# Predictions of a model fitted to DFT for known or invented materials

Crystal; Space group; Case; Method; Remark; Result
BaGa2Ge2O8; P21/c; Co on Ga's site; ML-r2SCAN with HSE06 band edges; further charges may be stable; (0/-) thermodynamic transition level above the valence band edge 3.7 eV
Ca3Ho2Ga6Ge6Ir6; I4/mmm, #139; -; ML-r2SCAN meta-GGA; 4f levels left out; predicted bandgap 0.0 eV
amorphous Si56Mg22Ti22 oxide; -; -; ML-HSE06 hybrid DFT; a learned potential made the glass; predicted Eg including tail states 4.5 eV
indium metal; R-3m, #166; isolated Co solute atom; ML-r2SCAN+rVV10; -; impurity solution energy relative to its pure element 1.7 eV
Hf3Zr9Ta3Al3Zn9Ga; I-4m2, #119; -; ML-r2SCAN meta-GGA; -; predicted bandgap 0.0 eV
CaAlGaCoPdAu; Amm2; -; ML-r2SCAN meta-GGA; -; shear modulus 39 GPa
rhombohedral ZnSnF6(01-12) contacted by tetragonal HfSiS(001); -; -; ML-r2SCAN+rVV10 with HSE06 band edges; this method failed a lab check; Ec − EF at the interface 0.0 eV
Ba3As14; P21/c, #14; -; ML-r2SCAN+rVV10; -; effective mass of electrons 0.9 m₀
Pd8Ir3(112) surface; C2/m, #12; -; ML-RPBE; -; N adsorption energy (RPBE) -0.1 eV
Sr2CuGa3; Fmmm, #69; -; ML-r2SCAN meta-GGA; -; shear modulus 27 GPa
C19H19FeN; P21, #4; -; ML-r2SCAN+rVV10; -; predicted bandgap 2.9 eV
TiTl4MoO7; P4/nmm, #129; -; ML-r2SCAN meta-GGA; -; incompressibility 29 GPa